Estimates, from a fitted model

For each compound: ML-estimated low-frequency dielectric constant; ML-estimated Debye temperature [K]; ML-estimated highest Raman-active frequency [cm-1]
BPSe2O8: 7.9, 382, 1166
barium bromide chloride (BaBrCl): 8, 197, 174
Sb4Si3O12: 10, 401, 991
Ba5Sm8Ca4O21: 22, 370, 603
Sr4LaB3O10: 11, 399, 1314
NdAlBiIO4: 20, 300, 700
Sr2Pr2O5: 23, 371, 556
V(AsO3)2·2H2O: 7.8, 395, 2255
ZrNb2CuO8: 29, 474, 858
LiRbCr2O7 (No. 14): 6.7, 264, 1026
CdBrH: 11, 148, 1373
Ti0.25Zr0.2Si0.05Ru0.25Sn0.25O2: 30, 546, 839
TlZrTaO6: 34, 391, 814
Ba2Cu(ClO)2: 9, 263, 484
Tm2Ni2O5: 16, 415, 671
Sr2PrNbSe6: 26, 223, 254